Estimated by a model fitted to DFT

With ML-estimated HSE06, we obtain for the In_Mo substitutional defect directly beside the V_Mo defect in 2H-MoS2 (space group P63/mmc) (remark: shallow levels aren't counted) a ε(0/-1) referenced to the valence band edge of 0.05 eV.